Values estimated by a neural network for known or invented materials (not calculations).

Q: What does ML-r²SCAN+rVV10 give for Bi(0001)/HfGeO4(112) (remark: this method failed a lab check)?
A: The work of separation is 0.67 J/m^2.

Task: estimate the ML-r²SCAN+rVV10 result for Ir(111)/LiCl(001) (remark: this method failed a lab check).
Answer: work of separation 0.47 J/m^2

Task: estimate the ML-r²SCAN+rVV10 result for Ru(0001)/HfN(001) (remark: this method failed a lab check).
Answer: work of separation 3.95 J/m^2

Task: estimate the ML-r²SCAN+rVV10 result for TiN(001) on Sn-ended Zr2SnC(0001) (211 MAX structure) (remark: this method failed a lab check).
Answer: work of separation 1.56 J/m^2

Q: What does ML-r²SCAN+rVV10 give for Au(111)/NbN(001) (remark: this method failed a lab check)?
A: The work of separation is 1.99 J/m^2.

Task: estimate the ML-r²SCAN+rVV10 result for Ce(001)/SrO(001) (remark: this method failed a lab check).
Answer: work of separation 0.94 J/m^2

Q: What does ML-r²SCAN+rVV10 give for Ag(111)/Ti-terminated Ti2SC(0001) (remark: this method failed a lab check)?
A: The work of separation is 3.25 J/m^2.

Q: What does ML-r²SCAN+rVV10 give for Ce(111)/LaAlO3(11−20) (remark: this method failed a lab check)?
A: The work of separation is 1.74 J/m^2.

Q: What does ML-r²SCAN+rVV10 give for Ta(110) on Y2SiO5(−111) (X2 oxyorthosilicate structure) (remark: this method failed a lab check)?
A: The work of separation is 1.61 J/m^2.

Q: What does ML-r²SCAN+rVV10 give for Nb(110) on Mo5Si3(101) (W5Si3 structure) (remark: this method failed a lab check)?
A: The work of separation is 4.61 J/m^2.

Q: What does ML-r²SCAN+rVV10 give for CuZn(110)/Nb2O5(110) (remark: this method failed a lab check)?
A: The work of separation is 0.83 J/m^2.

Task: estimate the ML-r²SCAN+rVV10 result for CoAl(110)/corundum-structured In2O3(11−20) (remark: this method failed a lab check).
Answer: work of separation 2.30 J/m^2

Q: What does ML-r²SCAN+rVV10 give for AgMg(110)/ZnO(10−10) (remark: this method failed a lab check)?
A: The work of separation is 1.60 J/m^2.

Task: estimate the ML-r²SCAN+rVV10 result for Rh(111)/Ni2Si(210) (remark: this method failed a lab check).
Answer: work of separation 4.50 J/m^2

Task: estimate the ML-r²SCAN+rVV10 result for Ta(110)/Ca-terminated CaTiO3(010) (remark: this method failed a lab check).
Answer: work of separation 1.66 J/m^2

Task: estimate the ML-r²SCAN+rVV10 result for Sn(100)/Pd-terminated PdCoO2(0001) (remark: this method failed a lab check).
Answer: work of separation 3.64 J/m^2

Q: What does ML-r²SCAN+rVV10 give for Bi(0001) on PtSi(111) (MnP structure) (remark: this method failed a lab check)?
A: The work of separation is 0.99 J/m^2.

Task: estimate the ML-r²SCAN+rVV10 result for CuPd(110)/TiB(210) (remark: this method failed a lab check).
Answer: work of separation 4.03 J/m^2

Task: estimate the ML-r²SCAN+rVV10 result for Co(0001)/V-terminated VB2(0001) (remark: this method failed a lab check).
Answer: work of separation 5.30 J/m^2

Q: What does ML-r²SCAN+rVV10 give for In(101)/TiAl-terminated Ti3AlC(001) (remark: this method failed a lab check)?
A: The work of separation is 1.95 J/m^2.

Q: What does ML-r²SCAN+rVV10 give for La(111)/Pb-terminated PbTiO3(100) (remark: this method failed a lab check)?
A: The work of separation is 1.47 J/m^2.

Q: What does ML-r²SCAN+rVV10 give for CuPd(110)/TaSi2(0001) (remark: this method failed a lab check)?
A: The work of separation is 4.17 J/m^2.

Q: What does ML-r²SCAN+rVV10 give for Ta(110) on O-ended PtCoO2(0001) (delafossite structure) (remark: this method failed a lab check)?
A: The work of separation is 5.26 J/m^2.

Q: What does ML-r²SCAN+rVV10 give for Cu3Au(111)/BeO(10−10) (remark: this method failed a lab check)?
A: The work of separation is 0.65 J/m^2.